BaTiV2O8 (C2/m, no. 12) | ML-r2SCAN + SOC | k-linear spin-splitting coefficient of the valence band 0.000 eV Å
NaTl(BH4)2 (R-3m, no. 166) | ML-r2SCAN shifted to the HSE06 gap | direct optical absorption coefficient α at λ = 589 nm 0 per μm
TlNaAlO3 (C2/c, no. 15) | ML-r2SCAN+U shifted to the HSE06 gap | energy at which direct absorption first reaches 1 per micrometre 3.0 eV
CaNiPd2O4 (Ama2, no. 40) | ML-PBEsol+U | maximum shear piezoelectric coefficient d 5 pC/N
monoclinic CdTeO3 | ML-r²SCAN | estimated E_gap with SO coupling 3.6 eV
Sr2ZnHfS5 (Cmc21) | ML-r²SCAN | average longitudinal optical (LO) phonon energy 30 meV
TaNiAu (Imm2, no. 44) | ML-r²SCAN | ρ0 × λ 12 ×10⁻¹⁶ Ω m²
KEuVO4 (Cmcm, no. 63) | ML-r2SCAN+U shifted to the HSE06 gap | index of refraction along c at a wavelength of 589 nm 2.3